Estimates, from a fitted model

ML-estimated band gap E_g [eV]:
Ca3 O8 P2 Sn1: 4.21
Bi4 Cd1 Pb2 Se9: 0.49
Cs₀.₁₇Rb₀.₈₃SnI₃: 1.56
Ba4 P1 S2 Si1: 1.01
Sr₂Ta₀.₀₄Sb₁.₉₆S₃O₂: 2.26
Si0.06Ge0.94Li2O3: 5.94
In3 P1 S5 Zn2: 2.34
Cs2 F6 Te1: 5.15
Ni₅H₁₀C₄S₁₈: 2.24
S2 Tl1 Y1: 2.08
In₁.₁₉Al₀.₈₁CdSe₄: 2.30
Cu₀.₁Al₁.₉Se₁.₉ (I-42d, #122): 2.35
Gd1 K1 O2: 5.28
Cd1 S4 Sb2: 1.79
Sr2Gd2Hf4O13: 5.50
Cl1 P1 Si1: 3.04
Ag1 K2 Sb1 Te4: 0.76
Ca2TaH4F13: 8.13
CdSi₀.₀₃Ge₀.₉₇As₂: 0.64
Na0.85Tl0.15S: 2.12
Sn0.23Ge0.77Se: 0.99
Ag₀.₉Li₀.₁GaSiO₄: 4.02
Zn2P0.5Nb0.5N3: 2.88
Na₀.₈₆K₀.₁₄NbO₃: 3.43
Nd4 O11 V2: 3.09
Ba₀.₈Sr₀.₂F₂ (Fm-3m, #225): 10.27
Sb₀.₀₅InP₀.₉₅: 1.23
Br16 Cd2 Cs3 In3: 3.77
Cu1 P4: 1.24
Eu1 Li2 S4 Si1: 2.68
O12 Rb1 Ta3 W2: 1.94
Cs2Ta4O11: 3.93